Surrogate-model predictions

[ML-r2SCAN+rVV10] L10 MnPt(101) on top of cubic V3Si(100): interface separation energy = 4 J m-2